Machine-learning estimates, not calculations

| Crystal | Functional | Remark | Work of separation [J/m²] |
|---|---|---|---|
| P-3m1 TiSe2(0001) on I4/mcm CuAl2(110) | estimated r²SCAN+rVV10 | - | 0.86 |
| α-V₃S(100) on tetragonal CaO₂(001) | estimated r²SCAN+rVV10 | this method failed a lab check: work of separation | 6.67 |
| monoclinic TaSb₂(001) on rhombohedral RbErS₂(0001) | estimated r²SCAN+rVV10 | this method failed a lab check: work of separation | 0.37 |
| β-Ta₂N(0001) on hexagonal Mg(0001) | estimated r²SCAN+rVV10 | - | 3.11 |
| cubic HoTl(111) on bcc Nb(110) | estimated r²SCAN+rVV10 | - | 2.75 |
| cubic V₃Sb(111) on rhombohedral Ba₂NF(011̄2) | estimated r²SCAN+rVV10 | this method failed a lab check: work of separation | 0.61 |
| L21 Co₂MnGe(110) on tetragonal CdSiAs₂(110) | estimated r²SCAN+rVV10 | this method failed a lab check: work of separation | 2.18 |
| cubic YH₂(111) on monoclinic Nb₂O₅(001) | estimated r²SCAN+rVV10 | this method failed a lab check: work of separation | 1.66 |